crystal; symmetry; theory; result
Zn3MnVN4; P2; ML-r²SCAN; average linear thermal expansion coefficient at 300 K 7.6 ×10⁻⁶ K⁻¹
Al4La2O9; Pc; ML-r2SCAN, quasi-harmonic to first order; mean linear thermal expansion coefficient at 300 K from r2SCAN 6.2 ×10⁻⁶ K⁻¹
TlMn2Lu2CsO6; P1; ML-r2SCAN+U; average linear thermal expansion coefficient at 300 K 11.5 ×10⁻⁶ K⁻¹
Co2FeZn17Al3MnMg2; Pmmm; ML-r²SCAN; average linear thermal expansion coefficient at 300 K 17.3 ×10⁻⁶ K⁻¹
Fe2MgGe4O10; Pnnm; ML-r2SCAN, quasi-harmonic to first order; mean linear thermal expansion coefficient at 300 K from r2SCAN 6.8 ×10⁻⁶ K⁻¹
PtTa2Si; P21/m; ML-r2SCAN, quasi-harmonic to first order; mean linear thermal expansion coefficient at 300 K from r2SCAN 6.8 ×10⁻⁶ K⁻¹
Au2CSe; Pc; ML-r²SCAN; average linear thermal expansion coefficient at 300 K 9.6 ×10⁻⁶ K⁻¹
Sc4Y2Se6S3; R-3c; ML-r²SCAN; average linear thermal expansion coefficient at 300 K 9.6 ×10⁻⁶ K⁻¹
BiPb; P4/nmm; ML-r2SCAN+rVV10; average linear thermal expansion coefficient at 300 K 16.6 ×10⁻⁶ K⁻¹
ordered Sr2Zr0.75Ti0.25O4; P1; ML-r2SCAN, quasi-harmonic to first order; mean linear thermal expansion coefficient at 300 K from r2SCAN 9.9 ×10⁻⁶ K⁻¹
Hf3Mo5; I4/mcm; ML-r²SCAN; average linear thermal expansion coefficient at 300 K 6.1 ×10⁻⁶ K⁻¹
BiGa16S15; I-43m; ML-r2SCAN+rVV10, quasi-harmonic to first order; mean linear thermal expansion coefficient at 300 K from r2SCAN 9.0 ×10⁻⁶ K⁻¹
TaRhIr2; P4/mmm; ML-r2SCAN, quasi-harmonic to first order; mean linear thermal expansion coefficient at 300 K from r2SCAN 6.3 ×10⁻⁶ K⁻¹
GaPtCaBa; Amm2; ML-r2SCAN, quasi-harmonic to first order; mean linear thermal expansion coefficient at 300 K from r2SCAN 16.2 ×10⁻⁶ K⁻¹
AuRe3Al6Sc4; P-1; ML-r2SCAN, quasi-harmonic to first order; mean linear thermal expansion coefficient at 300 K from r2SCAN 8.7 ×10⁻⁶ K⁻¹
Rh2Fe2AlMn; P4/mmm; ML-r2SCAN, quasi-harmonic to first order; mean linear thermal expansion coefficient at 300 K from r2SCAN 9.9 ×10⁻⁶ K⁻¹
Sn5In6La4Ra3P14; P-42m; ML-r2SCAN+rVV10, quasi-harmonic to first order; mean linear thermal expansion coefficient at 300 K from r2SCAN 11.1 ×10⁻⁶ K⁻¹
Th3SbP3; P213; ML-r2SCAN+rVV10, quasi-harmonic to first order; mean linear thermal expansion coefficient at 300 K from r2SCAN 8.2 ×10⁻⁶ K⁻¹
Ta2Ru5Ge; Pbam; ML-r2SCAN, quasi-harmonic to first order; mean linear thermal expansion coefficient at 300 K from r2SCAN 6.8 ×10⁻⁶ K⁻¹
Pt2IrO6; P42/mnm; ML-r²SCAN; average linear thermal expansion coefficient at 300 K 3.4 ×10⁻⁶ K⁻¹
Co2Mg8Y3Sr3; R-3m; ML-r2SCAN, quasi-harmonic to first order; mean linear thermal expansion coefficient at 300 K from r2SCAN 16.7 ×10⁻⁶ K⁻¹
Mg2TiO4; I-42d; ML-r2SCAN, quasi-harmonic to first order; mean linear thermal expansion coefficient at 300 K from r2SCAN 1.6 ×10⁻⁶ K⁻¹
GeTe2O8; Fmmm; ML-r2SCAN, quasi-harmonic to first order; mean linear thermal expansion coefficient at 300 K from r2SCAN 5.9 ×10⁻⁶ K⁻¹
Rh10NiMg2Hf6Sm3; I4mm; ML-r2SCAN, quasi-harmonic to first order; mean linear thermal expansion coefficient at 300 K from r2SCAN 9.1 ×10⁻⁶ K⁻¹
Sr11Si2Ni2Rh4; P3m1; ML-r2SCAN, quasi-harmonic to first order; mean linear thermal expansion coefficient at 300 K from r2SCAN 14.6 ×10⁻⁶ K⁻¹
Fe7SiO16; I-43m; ML-r²SCAN; average linear thermal expansion coefficient at 300 K 5.3 ×10⁻⁶ K⁻¹
PdSnErC2; P-1; ML-r2SCAN, quasi-harmonic to first order; mean linear thermal expansion coefficient at 300 K from r2SCAN 9.7 ×10⁻⁶ K⁻¹
SnLu6Ca6Rb8Te7O42; R-3; ML-r2SCAN, quasi-harmonic to first order; mean linear thermal expansion coefficient at 300 K from r2SCAN 7.7 ×10⁻⁶ K⁻¹
HfZrO4; P2/c; ML-r2SCAN, quasi-harmonic to first order; mean linear thermal expansion coefficient at 300 K from r2SCAN 6.2 ×10⁻⁶ K⁻¹
CoFeP; P-3m1; ML-r2SCAN, quasi-harmonic to first order; mean linear thermal expansion coefficient at 300 K from r2SCAN 12.1 ×10⁻⁶ K⁻¹
Ca2TiO4; Pbam; ML-r2SCAN, quasi-harmonic to first order; mean linear thermal expansion coefficient at 300 K from r2SCAN 13.4 ×10⁻⁶ K⁻¹
YSi5; P-4m2; ML-r2SCAN, quasi-harmonic to first order; mean linear thermal expansion coefficient at 300 K from r2SCAN 10.7 ×10⁻⁶ K⁻¹